{"compound": "Ni26Rh2Pt49Cd", "space_group": "No. 143", "method": "ML-DFT-r2SCAN", "formation energy from the elements [eV/atom]": -0.1}
{"compound": "PdNiAg2", "space_group": "No. 119", "method": "ML-DFT-r2SCAN", "predicted VBM–CBM gap [eV]": 0.0}
{"compound": "amorphous As6S72Te16Se6", "method": "ML-r2SCAN with HSE06's shift", "remark": "a learned potential made the glass; this method failed a lab check", "predicted Tauc bandgap Eg [eV]": 1.5}
{"compound": "I-42d CuInS2(110) on P21/m Zn3Mo2O9(001)", "method": "ML-r2SCAN+rVV10 with HSE06 band edges", "valence band step from Zn3Mo2O9 to CuInS2 [eV]": 2.1}